compound & symmetry & case & method & result \\
\hline
MgCdTe2 & Cm & at 300 K & ML-r2SCAN+rVV10 & isotopically pure lattice thermal conductivity 4 W/(m K) \\
SrCdGa4O8 & Imm2 & - & ML-DFT (r2SCAN) & mean lattice thermal conductivity with one isotope of each element at 300 K by the Boltzmann equation in r2SCAN 1.3 W/(m K) \\
BeZrN2 & I-42d & - & ML-DFT (r2SCAN) & mean lattice thermal conductivity with one isotope of each element at 300 K by the Boltzmann equation in r2SCAN 14 W/(m K) \\
Tl3Al5O12 & Ia-3d & temperature: 300 & ML-DFT (r2SCAN) & mean lattice thermal conductivity with one isotope of each element at 300 K by the Boltzmann equation in r2SCAN 3 W/(m K) \\
ferrous sulfide (FeS) & P4/nmm & 300 K & ML-r2SCAN+rVV10 & isotopically pure lattice thermal conductivity 10 W/(m K) \\
AgSb3S5 & C2/m & 300 K & ML-DFT (r2SCAN) & isotopically pure lattice thermal conductivity 0.8 W/(m K) \\
Ti4P4PdW2O26 & C2/m & 300 K & ML-r2SCAN+U+rVV10 & isotopically pure lattice thermal conductivity 3.2 W/(m K) \\
VMoO5F & P21 & 300 K & ML-r2SCAN+U & isotopically pure lattice thermal conductivity 3 W/(m K) \\
KGa3SnP4 & P3m1 & temperature: 300 & ML-r2SCAN+rVV10 & mean lattice thermal conductivity with one isotope of each element at 300 K by the Boltzmann equation in r2SCAN 9 W/(m K) \\
Ca3Fe2TeO9 & P63mc & 300 K & ML-r2SCAN+U & isotopically pure lattice thermal conductivity 2.4 W/(m K) \\
Zn2BeS3 & Cmc21 & temperature: 300 & ML-DFT (r2SCAN) & mean lattice thermal conductivity with one isotope of each element at 300 K by the Boltzmann equation in r2SCAN 19 W/(m K) \\
SbIF2 & Pca21 & 300 K & ML-DFT (r2SCAN) & isotopically pure lattice thermal conductivity 0.6 W/(m K) \\